Formula; Functional; Remark; Result
quartz-structured SiO₂(0001)–TiAl(101) interface; ML-r2SCAN+rVV10; this method failed a lab check; W_sep 0.23 J/m²
Ti-doped Al₂O₃ glass (9 cation % Ti); ML-r2SCAN with HSE06's shift; "a learned potential made the glass; this method failed a lab check"; estimated Tauc band gap 4.31 eV